Calculated results with some random noise added

## monoclinic HfO2, W occupying one Hf site adjacent to the Ca-on-Hf substitution
approximate HSE06 results
remark: the host may rearrange around Ca_Hf–W_Hf(+3); the host may rearrange around Ca_Hf–W_Hf(+2)
+3/+2 ionization level above the VBM: 0.41 eV

## sapphire (Al2O3), Ga on Al's site next to Mg on Al's site
approximate HSE06 results
transition level above valence band (+2/+1): -0.08 eV